Surrogate-model predictions

We ran surrogate HSE06 on the nearest-neighbour pair of C substituting for O and one P atom in place of a host Al atom in α-Al2O3 (remark: shallow levels aren't counted) and found that its location of ε(+6/+5) above the valence band edge is 0.86 eV.

When a lithium atom at an interstitial site beside silicon replacing an oxygen atom in monoclinic HfO2 (space group P21/c) is calculated with ML-estimated HSE06 (remark: shallow levels aren't counted), the transition level above valence band (0/-1) is 3.17 eV.